Estimates, from a fitted model

ML-estimated room-temperature thermal conductivity [W/(m K)]
Mn3Si6(NO6)2 is 3.20
Ca3ZnSb2O9 is 2.56
Na3Br3N2O14 is 1.25
Ti5FeSi2 is 8.9
Sr2In5H3O11 is 2.70
Rh0.6Fe0.4 is 39.3
Fe2Ge3PbO9 is 2.10
KBiSO is 1.10
gamma0-Li2ZnSiO4 is 5.4
La0.93Y0.07FeAsO is 3.26
Eu2Os2O7 is 4.57
Zn2Ge (Fm-3m, no. 225) is 25.8
GdAs12Ru4 is 3.54
KBiTe2 is 0.78
InSiSe3 is 1.32
Ti0.4Zr0.6S2 is 4.41